Within an ML model of a dielectric-dependent hybrid + spin-orbit coupling, a Sr₀.₅Pb₀.₅Ti₀.₂₅Ge₀.₇₅O₃/Sr₀.₅Ba₀.₅ZrO₃ heterostructure, (001) orientation, at the in-plane lattice constant of SrHf₀.₂₅Ti₀.₇₅O₃ (remark: this method failed a lab check) is found to have a VBO (first layer relative to the second layer) of 1.12 eV. Within an ML model of a dielectric-dependent hybrid + spin-orbit coupling, a PbTiO₃/Ba₀.₅Ca₀.₅Hf₀.₇₅Ge₀.₂₅O₃ heterostructure, (001) orientation, at the in-plane lattice constant of SrZr₀.₂₅Sn₀.₇₅O₃ (remark: this method failed a lab check) is found to have a VBO (first layer relative to the second layer) of 1.48 eV. Within an ML model of a dielectric-dependent hybrid + spin-orbit coupling, a SrGe₀.₂₅Sn₀.₇₅O₃/Ag₀.₅K₀.₅NbO₃ heterostructure, (001) orientation, at the in-plane lattice constant of SrTiO₃ (remark: this method failed a lab check) is found to have a VBO (first layer relative to the second layer) of -0.97 eV. Within an ML model of a dielectric-dependent hybrid + spin-orbit coupling, β-Al1.25Ga0.75O3/β-Al0.5In0.25Ga1.25O3 on β-Ga2O3(010) (remark: this method failed a lab check) is found to have a VBO (first layer relative to the second layer) of -0.16 eV.